Al4SnO7 (Pmn21), Si on Al's site; ML-r2SCAN with HSE06 band edges (remark: further charges may be stable); (+/0) charge transition level above the VBM 3.9 eV
Tb8TiMo7C12 (C2/m); ML-DFT (r2SCAN) (remark: 4f levels left out); predicted band gap Eg 0.0 eV
InGaAs (50% In)/Zn0.3125Cd0.4375Mg0.25S heterojunction (substrate: GaAs(001)); ML-HSE06 + spin-orbit coupling (remark: this method failed a lab check); conduction band offset of the second layer with respect to the first layer 0.3 eV
amorphous Al45Mg39Si12Ta4 oxide; ML-DFT (r2SCAN) (remark: a learned potential made the glass); predicted bandgap energy with band tails included 4.0 eV
Ti3Se5Cl7 (P21/m), (001) surface; ML-r2SCAN+rVV10; surface energy γ 0.1 J/m2
Ag2MgCl4 (I4/mmm); ML-r2SCAN+rVV10; effective mass (holes) 2.0 m₀
Si0.19Sb0.09S0.72 glass; an ML model of a learned potential; ρ 2.2 g/cc
SrTi2O5 (Pmmn), (001) surface; ML-DFT (r2SCAN); ionization energy 5.3 eV